Estimates, from a fitted model

# ML-estimated Youngs modulus [gigapascals]; ML-estimated formation enthalpy per atom [eV atom⁻¹]; ML-estimated volume per atom [Å³]; ML-estimated bulk modulus [GPa]
S₀.₉₆O₀.₀₄, 15, -0.06, 25.8, 9.2
NbCu₂, 200, -0.03, 13.66, 170
VFe₂, 240, -0.12, 11.98, 203
Ti₀.₉Ta₀.₁C, 470, -0.97, 10.54, 251
TaEu₃Te₇ [Fm3̄m], 49, -1.19, 30.9, 40.1
Ta₂Nb₉Ga, 150, -0.09, 17.89, 187
TbSe2, 100, -1.75, 22.8, 80
NbCr₂PO₈, 200, -2.56, 11.35, 119